To the reader: each result here is what a machine-learned model estimates the named functional would give, not a calculation or measurement. Some random noise has been added.

What does surrogate HSE06 give for the defect-pair binding energy of a defect pair in tetragonal SrTiO3 with C substituting for O next to the Na_Sr substitutional defect (remark: all defects neutral)? -0.1 eV.
As for the Zn-on-Ge substitution directly beside an interstitial Co atom in germanium (remark: all defects neutral), the defect-defect binding energy with surrogate HSE06 comes out at 1.3 eV.
Estimated interfacial segregation energy for amorphous ScTaO4 on SiGe(001) with the As-on-Si substitution at the interface (remark: an idealized interface; a learned potential made the glass) (surrogate r2SCAN): -0.09 eV.
Result for a defect pair in θ-Al2O3 with Bi occupying one O site next to substitutional Re on the Al site (remark: all defects neutral), surrogate HSE06 level, defect-pair binding energy: 1.6 eV.
At the surrogate r2SCAN level, the dopant segregation energy (best interface site relative to the semiconductor interior, negative if the interface is preferred) for N at a site normally held by Ge at the interface of Gd5Si3 (relaxed from COD 1533596) on Ge(111) (remark: an idealized interface) is -4.1 eV.
Within surrogate HSE06, the complex binding energy (sum of the two neutral formation energies minus that of the neutral pair) for Mn substituting for Ga next to the Hf_i defect in InGaAs2 (P-4m2) comes to about 1.8 eV.
In surrogate r2SCAN, the solute segregation energy (energy with the dopant at its preferred interface site less that with it in the semiconductor) associated with C substituting for Si at the interface of Si(001) with an overlayer of amorphous SnO2 (remark: an idealized interface; a learned potential made the glass) is -2.13 eV.
Q: What is the surrogate HSE06 pair binding energy (energy of the isolated neutral defects minus that of the neutral pair) for the 1NN complex of an interstitial F atom with the Co-on-Cu substitution in cuprite Cu2O? A: 2.23 eV.
The surrogate r2SCAN data give the interfacial dopant segregation energy for the Nb_i defect at the interface of HfGe on SiGe(001) (remark: an idealized interface) as -2.2 eV.
The surrogate r2SCAN functional places the segregation energy for substitutional In at the SiGe(001) face beneath a layer of Cr (remark: an idealized interface) at -1.1 eV.
We report the surrogate r2SCAN+rVV10 relaxed work of adhesion for K-ended KMgF3(001) (cubic perovskite structure) covered first with 7.4e14 N atoms per square centimetre and then with NiAl(110) (remark: this method failed a lab check: a work of adhesion's change between two substrates) as 0.92 J/m2.
The dopant segregation energy for vanadium at an interstitial site at the interface of Si(001) with an overlayer of Sc (remark: an idealized interface), according to surrogate r2SCAN, is -1.5 eV.
The entry for Cu(111) in contact with β-YF3-type YF3(010) across an interface containing 5.4e14 atoms/cm² of B (remark: this method failed a lab check: a work of adhesion's change between two substrates) records the surrogate r2SCAN+rVV10 relaxed separation energy per unit area as about 0.4 J/m².
The relaxed work of separation (cost per unit area of detaching the film, with the impurity on the more favourable face) for Au(001) on Ru-ended caesium chloride-type RuSi(111) with S at an areal density of 11.1 nm^-2 between them (remark: this method has passed no lab check, and failed one on pairs that react), according to surrogate r2SCAN+rVV10, is about 0.53 J/m2.
